# ML estimates (not simulated directly)

Within ML-r²SCAN+rVV10, Pm-3m ScPd3(110) on F-43m CdS(110) (remark: this method failed a lab check) is found to have a separation work of 1.98 J/m2.
Ce3Ir4Ga7 (Pmn21) was studied in ML-r²SCAN, where its ΔEf equals -0.78 eV/atom.
Mg incorporated on the Al sublattice in ordered In₀.₈₇₅Al₀.₁₂₅P (F4̄3m) was studied in ML-HSE (remark: further charges may be stable), where its ε(-/0) − Ev equals 0.05 eV.
Within ML-r²SCAN+rVV10 with HSE06 band edges, interstitial S in NaBiS2 (R-3m) (in the growth that favours it most) (remark: further charges may be stable) is found to have a formation energy with the Fermi level at midgap of 1.43 eV.